{"formula": "GaAs/Zn0.5Mg0.5S0.875Se0.125 on GaAs0.5P0.5(110)", "xc": "ML-HSE06 with spin–orbit coupling", "remark": "this method failed a lab check", "barrier height for holes going from GaAs to Zn0.5Mg0.5S0.875Se0.125 [eV]": 2.08}
{"formula": "As3 Cr1 Se6", "sg": "P2_1/m", "case": "(001)-oriented surface, from the bulk band edges", "xc": "ML-r2SCAN+rVV10", "ionization potential (IP) [eV]": 4.99}
{"formula": "glassy Ta2O5-Bi2O3-GeO2-La2O3 (molar ratio 46.8:24.3:19.8:9)", "xc": "ML-DFT-r2SCAN", "remark": "a learned potential made the glass", "static relative permittivity": 20.8}
{"formula": "Ba4 Nb2 O12 W1", "sg": "R-3m", "xc": "ML-DFT-HSE06", "estimated energy gap [eV]": 4.15}
{"formula": "YIn/Ge(001) contact", "xc": "ML-r2SCAN with HSE06 band edges", "remark": "this method failed a lab check", "n-SBH [eV]": 0.29}
{"formula": "Cu5 Ge3", "sg": "C2/c", "xc": "ML-DFT-r2SCAN", "remark": "without LO-TO splitting", "maximum zone-center phonon frequency (no LO-TO splitting) [cm^-1]": 253}
{"formula": "Cd1 Cr1 Dy3 Se7", "sg": "C222", "xc": "ML-r2SCAN and HSE06", "static dielectric constant κ": 17.4}
{"formula": "cubic HfN(100) on a cubic RuSi(100) substrate", "xc": "ML-r2SCAN+rVV10 with HSE06 band edges", "remark": "this method failed a lab check", "n-SBH [eV]": 0.46}
{"formula": "ordered Sr2Sb0.5P0.5", "sg": "Im-3", "xc": "ML-DFT-HSE06", "estimated energy gap [eV]": 0.00}
{"formula": "Ca1 F5 Ni1", "sg": "C2/c", "xc": "ML-r2SCAN+U and HSE06", "ion-clamped dielectric constant": 2.38}
{"formula": "SrGa2Ta2O9", "sg": "Cmc21", "case": "(110) surface, from the bulk band edges", "xc": "ML-DFT-r2SCAN", "ionization potential (IP) [eV]": 7.31}
{"formula": "ZrTiTe6", "sg": "Pm", "xc": "ML-r2SCAN+rVV10", "plasma frequency ωp [eV]": 2.36}